In0.25Al0.125Ga0.625N/Al0.75Ga0.25N on GaN(0001) | ML-HSE06+SOC (remark: this method failed a lab check) | CBO (Al$_{0.75}$Ga$_{0.25}$N − In$_{0.25}$Al$_{0.125}$Ga$_{0.625}$N) 1.43 eV
In$_{x}$Ga$_{1-x}$P (x = 0.3125)/In$_{0.25}$Ga$_{0.75}$As$_{0.0625}$P$_{0.9375}$ interface (substrate: GaAs(001)) | ML-HSE06+SOC (remark: this method failed a lab check) | CBO (In$_{0.25}$Ga$_{0.75}$As$_{0.0625}$P$_{0.9375}$ − In$_{0.3125}$Ga$_{0.6875}$P) -0.01 eV
GaSb/GaAs0.5625Sb0.4375 on GaP0.625Sb0.375(001) | ML-HSE06+SOC (remark: this method failed a lab check) | CBO (GaAs$_{0.5625}$Sb$_{0.4375}$ − GaSb) -0.12 eV
Al$_{x}$Ga$_{1-x}$As (x = 0.8125)/AlP interface (substrate: In$_{0.0625}$Ga$_{0.9375}$As(001)) | ML-HSE06+SOC (remark: this method failed a lab check) | CBO (AlP − Al$_{0.8125}$Ga$_{0.1875}$As) -0.55 eV
In$_{x}$Ga$_{1-x}$As (x = 0.3125)/ZnS$_{0.625}$Se$_{0.1875}$Te$_{0.1875}$ interface (substrate: GaAs(001)) | ML-HSE06+SOC (remark: this method failed a lab check) | CBO (ZnS$_{0.625}$Se$_{0.1875}$Te$_{0.1875}$ − In$_{0.3125}$Ga$_{0.6875}$As) 0.52 eV
GaAs$_{1-x}$Sb$_{x}$ (x = 0.5625)/InAs$_{1-x}$P$_{x}$ (x = 0.1875) interface (substrate: InAs(001)) | ML-HSE06+SOC (remark: this method failed a lab check) | CBO (InAs$_{0.8125}$P$_{0.1875}$ − GaAs$_{0.4375}$Sb$_{0.5625}$) -0.39 eV
Si$_{1-x}$Ge$_{x}$ (x = 0.59375)/In$_{0.25}$Al$_{0.5625}$Ga$_{0.1875}$As$_{0.4375}$Sb$_{0.5625}$ interface (substrate: Si$_{0.9375}$Sn$_{0.0625}$(110)) | ML-HSE06+SOC (remark: this method failed a lab check) | CBO (In$_{0.25}$Al$_{0.5625}$Ga$_{0.1875}$As$_{0.4375}$Sb$_{0.5625}$ − Si$_{0.40625}$Ge$_{0.59375}$) -0.15 eV
GaAs$_{1-x}$P$_{x}$ (x = 0.8125)/Al$_{x}$Ga$_{1-x}$P (x = 0.3125) interface (substrate: GaAs(001)) | ML-HSE06+SOC (remark: this method failed a lab check) | CBO (Al$_{0.3125}$Ga$_{0.6875}$P − GaAs$_{0.1875}$P$_{0.8125}$) -0.15 eV
ZnSe$_{1-x}$Te$_{x}$ (x = 0.6875)/GaAs interface (substrate: In$_{0.3125}$Al$_{0.6875}$As(110)) | ML-HSE06+SOC (remark: this method failed a lab check) | CBO (GaAs − ZnSe$_{0.3125}$Te$_{0.6875}$) -0.80 eV
GaAs0.625Sb0.375/In0.125Ga0.875As on GaAs(110) | ML-HSE06+SOC (remark: this method failed a lab check) | CBO (In$_{0.125}$Ga$_{0.875}$As − GaAs$_{0.625}$Sb$_{0.375}$) -0.19 eV
Ge/In0.25Al0.75As0.25P0.75 on GaAs(001) | ML-HSE06+SOC (remark: this method failed a lab check) | CBO (In$_{0.25}$Al$_{0.75}$As$_{0.25}$P$_{0.75}$ − Ge) -0.06 eV
In$_{x}$Ga$_{1-x}$As (x = 0.75)/In$_{x}$Al$_{1-x}$As (x = 0.8125) interface (substrate: AlAs$_{0.125}$Sb$_{0.875}$(001)) | ML-HSE06+SOC (remark: this method failed a lab check) | CBO (In$_{0.8125}$Al$_{0.1875}$As − In$_{0.75}$Ga$_{0.25}$As) 0.24 eV
GaAs$_{1-x}$Sb$_{x}$ (x = 0.5)/InP interface (substrate: GaAs$_{0.5}$Sb$_{0.5}$(001)) | ML-HSE06+SOC (remark: this method failed a lab check) | CBO (InP − GaAs$_{0.5}$Sb$_{0.5}$) -0.16 eV
Zn$_{x}$Cd$_{1-x}$Se (x = 0.375)/AlP interface (substrate: In$_{0.3125}$Al$_{0.6875}$As(001)) | ML-HSE06+SOC (remark: this method failed a lab check) | CBO (AlP − Zn$_{0.375}$Cd$_{0.625}$Se) 0.24 eV
In$_{0.1875}$Al$_{0.125}$Ga$_{0.6875}$As/Hg$_{x}$Zn$_{1-x}$Se (x = 0.3125) interface (substrate: GaAs(110)) | ML-HSE06+SOC (remark: this method failed a lab check) | CBO (Hg$_{0.3125}$Zn$_{0.6875}$Se − In$_{0.1875}$Al$_{0.125}$Ga$_{0.6875}$As) -0.48 eV
In$_{x}$Ga$_{1-x}$As (x = 0.75)/In$_{0.1875}$Al$_{0.5}$Ga$_{0.3125}$As interface (substrate: GaAs(110)) | ML-HSE06+SOC (remark: this method failed a lab check) | CBO (In$_{0.1875}$Al$_{0.5}$Ga$_{0.3125}$As − In$_{0.75}$Ga$_{0.25}$As) 0.73 eV
In$_{0.25}$Al$_{0.3125}$Ga$_{0.4375}$As$_{0.6875}$Sb$_{0.3125}$/AlAs$_{1-x}$Sb$_{x}$ (x = 0.125) interface (substrate: GaAs(001)) | ML-HSE06+SOC (remark: this method failed a lab check) | CBO (AlAs$_{0.875}$Sb$_{0.125}$ − In$_{0.25}$Al$_{0.3125}$Ga$_{0.4375}$As$_{0.6875}$Sb$_{0.3125}$) -0.13 eV
Al$_{x}$Ga$_{1-x}$N (x = 0.1875)/In$_{x}$Al$_{1-x}$N (x = 0.0625) interface (substrate: GaN(10$\bar{1}$0)) | ML-HSE06+SOC (remark: this method failed a lab check) | CBO (In$_{0.0625}$Al$_{0.9375}$N − Al$_{0.1875}$Ga$_{0.8125}$N) 0.63 eV
CdS$_{1-x}$Se$_{x}$ (x = 0.625)/InAs$_{1-x}$Sb$_{x}$ (x = 0.25) interface (substrate: GaSb(001)) | ML-HSE06+SOC (remark: this method failed a lab check) | CBO (InAs$_{0.75}$Sb$_{0.25}$ − CdS$_{0.375}$Se$_{0.625}$) -0.27 eV
Sn$_{1-x}$Ge$_{x}$ (x = 0.84375)/Si$_{0.21875}$Ge$_{0.6875}$Sn$_{0.09375}$ interface (substrate: Ge(001)) | ML-HSE06+SOC (remark: this method failed a lab check) | CBO (Si$_{0.21875}$Ge$_{0.6875}$Sn$_{0.09375}$ − Sn$_{0.15625}$Ge$_{0.84375}$) 0.12 eV
Al$_{x}$Ga$_{1-x}$P (x = 0.8125)/GaP interface (substrate: InP(001)) | ML-HSE06+SOC (remark: this method failed a lab check) | CBO (GaP − Al$_{0.8125}$Ga$_{0.1875}$P) 0.05 eV
AlAs$_{1-x}$Sb$_{x}$ (x = 0.8125)/Al$_{x}$Ga$_{1-x}$As (x = 0.5) interface (substrate: GaAs$_{0.75}$P$_{0.25}$(001)) | ML-HSE06+SOC (remark: this method failed a lab check) | CBO (Al$_{0.5}$Ga$_{0.5}$As − AlAs$_{0.1875}$Sb$_{0.8125}$) 0.49 eV
In$_{x}$Ga$_{1-x}$As (x = 0.375)/In$_{0.25}$Al$_{0.75}$As$_{0.25}$Sb$_{0.75}$ interface (substrate: InP(001)) | ML-HSE06+SOC (remark: this method failed a lab check) | CBO (In$_{0.25}$Al$_{0.75}$As$_{0.25}$Sb$_{0.75}$ − In$_{0.375}$Ga$_{0.625}$As) 0.89 eV
In$_{0.3125}$Al$_{0.6875}$As$_{0.375}$Sb$_{0.625}$/In$_{0.5}$Ga$_{0.5}$As$_{0.1875}$P$_{0.8125}$ interface (substrate: InP(001)) | ML-HSE06+SOC (remark: this method failed a lab check) | CBO (In$_{0.5}$Ga$_{0.5}$As$_{0.1875}$P$_{0.8125}$ − In$_{0.3125}$Al$_{0.6875}$As$_{0.375}$Sb$_{0.625}$) -0.56 eV